{"compound": "Ba3Ge4Te", "space_group": "R3c", "method": "ML-r²SCAN+rVV10 shifted to the HSE06 gap", "refractive index at 589 nm (along c)": 4.1}